Estimates from a network trained on simulations for materials that may not exist (not simulated directly)

With ML-HSE06 hybrid DFT, we obtain for tetragonal Co1 O32 Sr1 Zn30 in No. 123 a predicted band gap of 2.06 eV.